Learned estimates of DFT results for materials that may not exist

Y2Sc2Se3O15 (Fdd2, no. 43) was studied in ML-r2SCAN, where its reflectance below the gap equals 0.089. Na2AgAlP2 (Ibam, no. 72) was studied in ML-r²SCAN + SOC, where its conduction spin splitting equals 0.0 meV.